- hexagonal La (space group No. 194), dilute-limit Mg incorporation: ML-r²SCAN ΔH_sol (elemental solute reference) -0.10 eV
- amorphous Bi2O3-Ta2O5-ZnO-HfO2 (27 mol% Ta2O5, 19.7 mol% ZnO and 16.4 mol% HfO2, balance Bi2O3): ML-r2SCAN+rVV10 (remark: a learned potential made the glass) E-modulus 71 GPa